Estimates, from a fitted model

Hi all, just a reminder that the ML-estimated static permittivity of Al0.11B0.89N is 6.7.

fwiw the ML-estimated highest phonon frequency of Ho2NiSi is 294 cm⁻¹

Lab notebook, p. 12: Rb2HgPdI6, ML-estimated band gap = 1.20 eV

The accepted ML-estimated CTE of LiNdO2 (R-3m) is 11 10⁻⁶/K.

<!-- P2_1/c Cu3P15Cl2 ML-estimated atomic volume: 18.62 Å³ -->

The ML-estimated electron affinity of Rb2SrSiSe4 is roughly 1.90 electronvolts.

Fe3NiGa has an ML-estimated bulk modulus B of 136 gigapascals at room temperature.

Here we consider Sr2SnSe4, which has an ML-estimated bandgap of 1.31 eV.

The ML-estimated band gap E_g of Cs2Hg2.94Pb0.06S4 is 2.6 eV.

Summary
In0.03Ga0.97As
ML-estimated band gap: 0.97 eV

Using Ba0.92Ni4Sb4.84Si7.16? Its ML-estimated modulus of compression is 106 GPa.

Be3Cd8Se11's room-temperature ML-estimated band gap is 2.49 electron-volts.

The ML-estimated band gap of As1.4P0.6O3 takes the value 4.25 electronvolts.

Figure 3. Structure of MgAg2GeS4, whose ML-estimated fundamental gap is 2.78 eV.

At room temperature, NaLi2In4As4P has an ML-estimated band gap of 0.68 electron volts.

Al0.62In0.38P shows an ML-estimated E_g of around 2.59 electron-volts.